amorphous La0.8Ta0.2O1.7/1L-MoSe2 interface by ML-r²SCAN with hybrid band edges (remark: a learned potential made the glass; this method failed a lab check) -> electron barrier 3.24 eV
tetragonal MoFeCoNi (space group I-4m2) by ML-r2SCAN -> plasma frequency 4.30 eV
monoclinic Ca2Nb2SiO9 (space group Cc) by ML-r2SCAN -> bulk modulus 121 GPa
triclinic ordered Ga1.75Al0.25O3 (space group P-1), Si_Al defect, in the growth regime where the defect forms most readily by ML-r²SCAN with HSE06 band edges (remark: further charges may be stable) -> formation energy with Fermi level in mid gap -0.11 eV
interface between YSe and AlGaN2 (0001) by ML-r2SCAN -> interface energy 0.46 J/m²
Sc4Rh5Ir (space group C2/m) by ML-r2SCAN -> plasma frequency 3.89 eV
amorphous Sc0.8Ta0.2O1.7 on Si by ML-r²SCAN with hybrid band edges (remark: a learned potential made the glass; this method failed a lab check) -> electron barrier 1.31 eV
amorphous Si9Ge14Te32Se45 by ML-r²SCAN+D3 (remark: a learned potential made the glass) -> formation energy -0.12 eV/atom
FrCuNpTe3 (space group Cmcm), (110) surface, from the bulk band edges by ML-r²SCAN+rVV10 -> ionization energy 3.85 eV
monoclinic Pt4AlGe3 (space group Cm) by ML-r2SCAN -> plasma frequency 4.35 eV
tetragonal CuGaSiSe4 (space group I-4), Si_Cu defect, in the growth regime where the defect forms most readily by ML-r²SCAN with HSE06 band edges (remark: further charges may be stable) -> formation energy with Fermi level in mid gap 2.55 eV
cubic ZnS (100)/orthorhombic LaYO3 (001) by ML-r²SCAN+rVV10 (remark: this method failed a lab check) -> work of separation 1.38 J/m²